Predictions of a model fitted to DFT for known or invented materials:

NbO(AsO4) (P4/n), Ir on Nb's site by ML-HSE (remark: further charges may be stable) → transition level above valence band (+1/0) 1.48 eV